Machine-learning estimates, not calculations

ML-predicted hybrid DFT (HSE06) gives the iron-copper pair ($\mathrm{Fe_{i}}$–$\mathrm{Cu_{i}}$) in m-HfO$_{2}$ a binding energy (positive means attraction) for $\mathrm{Cu_{i}}^{••}$ + $\mathrm{Fe_{i}}^{••}$ -> ($\mathrm{Cu_{i}}$–$\mathrm{Fe_{i}}$)$^{••••}$ of -0.58 eV.